Surrogate-model predictions

Calculations on Te on C's site next to interstitial Na in 3C-SiC (F-43m) with ML-DFT-HSE06 (remark: shallow levels aren't counted) yield a (3+/+) level relative to the valence band maximum of 2.02 eV.
Calculations on the (Si_O + Hᵢ) complex in monoclinic HfO₂ (P2₁/c, #14) with surrogate DFT-HSE06 yield a pair binding energy (Si_O²⁺ + Hᵢ⁺ -> (Si_O-Hᵢ)³⁺, positive means attraction) of 0.73 eV.
With ML-estimated DFT-HSE06, we obtain for the (In_Zr + Liᵢ) complex in m-ZrO₂ a pair binding energy (In_Zr⁻ + Liᵢ⁻ -> (In_Zr-Liᵢ)²⁻, positive means attraction) of 0.28 eV.